ML estimates for materials that may not exist

glassy Ga2O3-SiO2-Ta2O5-MgO (molar ratio 22.7:44:19.1:14.2) / ML-r²SCAN+rVV10 (remark: a learned potential made the glass) / density: 4.85 g/cm³
GaAs0.3125P0.6875/Zn0.8125Cd0.1875S0.75Se0.25 on AlAs0.125P0.875(110) / ML-HSE06 + spin-orbit coupling (remark: this method failed a lab check) / hole barrier from the first layer into the second: 1.01 eV
LaY2Ir2PtZn3 (Amm2) / ML-r²SCAN / plasma frequency: 3.42 eV
Nd2MgNi2 (P4/mbm) / ML-r²SCAN / plasma frequency: 3.28 eV
GaBi2O4Cl (P4/mmm), T = 300 K / ML-r²SCAN / isotopically pure lattice thermal conductivity: 5.6 W/(m K)
HgMgTe2 (I-42d), Hg and Mg on each other's sites, charge: 0 / ML-r²SCAN+rVV10 / energy to exchange two nearby atoms: 0.06 eV
cubic NiAl(111) on rhombohedral MgPSe3(0001) / ML-r²SCAN+rVV10 with HSE06 band edges (remark: this method failed a lab check) / electron barrier: 1.45 eV
Ni3GaB (Pm-3m) / ML-r²SCAN / plasma frequency: 4.32 eV